Estimates from a network trained on simulations for materials that may not exist (not calculations)

We ran ML-HSE06 on MgO₄Ru (P2₁/c, no. 14) and found that its electronic contribution to the dielectric constant is 8.3.
We ran ML-r2SCAN+U on K2MnAs2O6 (Cmce) and found that its effective mass of a hole (m*_h) is 12.2 m₀.
We ran ML-r2SCAN+U on CaFe2Cl10 (Pc) and found that its enthalpy of formation is -1.16 eV/atom.
We ran ML-r2SCAN+rVV10 on the (001) surface of ClCs₂HO (P2₁/m, no. 11) and found that its surface energy per unit area is 0.21 J/m^2.